| Crystal | Symmetry | Theory | Interband imaginary permittivity ε″ at 1 eV |
|---|---|---|---|
| hexagonal MnNiGe | #194 | ML-DFT (r2SCAN) | 27.8 |
| hexagonal TiTaNiN | #187 | ML-DFT (r2SCAN) | 38.3 |
| monoclinic Mg2Zn2Fe2Ag2Pd | #5 | ML-DFT (r2SCAN) | 37.3 |
| monoclinic Zr4Mn3Ni8Au | #10 | ML-DFT (r2SCAN) | 41.5 |
| hexagonal FeCo4Pd3 | #187 | ML-DFT (r2SCAN) | 38.2 |
| hexagonal CaMgIn6 | #187 | ML-DFT (r2SCAN) | 74 |
| hexagonal TiAg2 | #191 | ML-DFT (r2SCAN) | 35.5 |
| Ba2Mg16Al | R3m | ML-DFT (r2SCAN) | 60 |